Machine-learning estimates.

[ML-DFT (r2SCAN)] crystalline Zr3MoN4/a-HfO2 interface (remark: a learned potential made the glass; this method failed a lab check): EWF = 3.5 eV
[ML-r2SCAN+rVV10] Sr6Bi2In3 [C2/m]: ΔHf = -0.7 eV/atom
[ML-RPBE] LaRuRhB2 [F222], (010) surface: adsorption energy of CO calculated with the RPBE functional = -1.9 eV
[an ML model of a dielectric-dependent hybrid + SOC] K0.5Na0.5TaO3/Sr0.5Ca0.5ZrO3 on BaSn0.5Ti0.5O3(001) (remark: this method failed a lab check): conduction band discontinuity ΔEc (positive if higher in Sr0.5Ca0.5ZrO3) = 1.8 eV
[ML-hybrid DFT (HSE06)] W3MoSb2Se2S4 [P3m1]: estimated energy band gap = 0.2 eV
[ML-DFT (r2SCAN)] ScAgBiPS5 [P2_1/m]: ΔHf = -0.8 eV/atom
[ML-DFT (r2SCAN)] Y2W2O9 [P-1]: r2SCAN high-frequency relative permittivity = 4.5
[ML-r2SCAN with hybrid band edges] a-Sc0.8Ta0.2O1.7 on a gallium nitride substrate (remark: a learned potential made the glass; this method failed a lab check): conduction band discontinuity (Sc0.8Ta0.2O1.7 relative to GaN) = 1.7 eV
[ML-r2SCAN+rVV10] MgZn4CoSe2S4 [P2_1/m]: direction-averaged coefficient of linear thermal expansion (CLTE) at 300 K = 6 ppm/°C
[ML-r2SCAN+rVV10 with HSE06 band edges] 1L-InSe/indium (101) interface (remark: this method failed a lab check): n-type SBH = 0.1 eV
[ML-r2SCAN+rVV10] C6H13N3Y2S [P-1]: ΔHf = -0.4 eV/atom
[ML-hybrid DFT (HSE06)] C10H12N2O10Zn2(102) surface [P2_1/c], from the bulk band edges: ionization energy = 7.6 eV
[ML-DFT (r2SCAN)] BaY2Bi2SeF13 [P-1]: estimated energy band gap = 1.8 eV
[ML-r2SCAN+rVV10] Mg3ZnAg4B4Se12(31-1) surface [C2/m]: ionization energy = 5.5 eV
[ML-DFT (r2SCAN)] NiSi3 on amorphous HfSiO4 with 7 O/nm² between them (remark: a learned potential made the glass; this method failed a lab check): EWF = 4.3 eV
[ML-r2SCAN+rVV10] (NH3OH)3PO4 [R3c], N and O on each other's sites, charge: 0: close anti-site pair energy = 0.9 eV